* Fe4Co3Ni12Ru9 (P-4m2, tetragonal): ML-r²SCAN plasma frequency 3.25 eV
* CoB (cobalt monoboride) (R-3m, rhombohedral): ML-r²SCAN plasma energy ħω_p (r2SCAN) 2.82 eV
* Hf2Ga6IrPd (Ibam, orthorhombic): ML-r²SCAN plasma frequency 3.31 eV
* Ho3RuC4 (C2/m, monoclinic): ML-r²SCAN plasma frequency 2.65 eV